# A fitted model's guesses for real and hypothetical materials (not simulated directly)

Calculations on the FeGa5Sc3(001) surface (#38) with ML-r2SCAN+rVV10 yield an electron work function of 3.77 eV. Calculations on Pd in Al at 400 K with ML-r2SCAN meta-GGA yield a Gibbs free energy of grain boundary segregation of -0.40 eV. With ML-r2SCAN+rVV10, we obtain for C16H10AgFN4O6 (P-1) an electron effective mass m* of 6.6 m₀. With ML-r2SCAN meta-GGA, we obtain for GaMoRhTi (#99) a bulk modulus K of 198 GPa. With ML-r2SCAN+rVV10, we obtain for AgAl5S8 (#166) a hole effective mass m_h* of 1.10 m₀. With an ML model of the study of adsorption in HSE06+D4 (starting from r2SCAN's structures), we obtain for the (111) surface of ZrGaH3 (Pnma) a ΔE_ads of H (HSE06-D4) of -0.18 eV. Calculations on W12Po2Te11S11 (Cm) with ML-r2SCAN+D4 yield a bulk modulus K of 42.8 GPa. Calculations on Cd3(Ba4O4)2(OH)2 (C2/m) with ML-r2SCAN+rVV10 yield a bulk modulus K of 66 GPa. Calculations on O8Pb2Ti3 (#62) with ML-r2SCAN+U and HSE06 yield a total (electronic + ionic) dielectric constant of 59.4. Calculations on the Ag3HfS4(111) surface (#47) with ML-r2SCAN meta-GGA yield an electron work function of 5.49 eV. With ML-DD-RSH-CAM, we obtain for a vanadium-on-Sc substitution in CaFe2O4-type O4Sc2Sr (remark: further charges may be stable) a trap level E_t − E_v (1+/0) of 2.80 eV. Calculations on AlBe2RbS4 (#7) with ML-r2SCAN meta-GGA yield an E_f of -1.29 eV atom⁻¹. With ML-r2SCAN meta-GGA, we obtain for the AcGe2Ni2(010) surface (#15) an electron work function of 3.63 eV. Calculations on the Sc_H–H_Sc double antisite in H6IrSc (#166) (charge: 0) with ML-r2SCAN meta-GGA yield a defect formation energy E_form of a closely spaced antisite pair of 5.28 eV. Calculations on the Ru(0001)/SnO2(100) interface with ML-r2SCAN+rVV10 with HSE06 band edges yield an n-type barrier height of 0.06 eV. Calculations on AlB6H24LiNa2 (#202) with ML-r2SCAN meta-GGA yield an ε_inf of 2.51. With ML-r2SCAN+rVV10, we obtain for the (001) surface of KMnO4 (P21/c) an E_surf of 0.23 J m-2. With ML-r2SCAN meta-GGA, we obtain for the (001) surface of Ba2ThGeMo2O12 (I41/a) an ionization energy of 6.89 eV. With ML-r2SCAN+rVV10, we obtain for a two-layer CoGeS3 slab (remark: this method failed a lab check) an interlayer separation energy of 0.296 J m-2. With ML-r2SCAN+rVV10, we obtain for La2O8Sn2Ti (#12) an electron effective mass m* of 1.64 m₀. With ML-HSE06 hybrid DFT, we obtain for the (20-23) surface of CsCd(NO3)Cl2 (P63/mmc) (from the bulk band edges) an ionization energy of 7.93 eV. Calculations on TiGa3(001) on top of SrZn2As2(10-11) with ML-r2SCAN+rVV10 (remark: this method failed a lab check) yield a work of interfacial separation of 1.21 J m-2. Calculations on the AlGa2O12V3(112) surface (#63) with ML-r2SCAN+U yield an E_surf of 0.73 J m-2. With ML-r2SCAN meta-GGA, we obtain for melt-quenched amorphous Nb0.61Ta0.39O2.5 (remark: a learned potential made the glass) a static dielectric constant ε_0 of 22.1.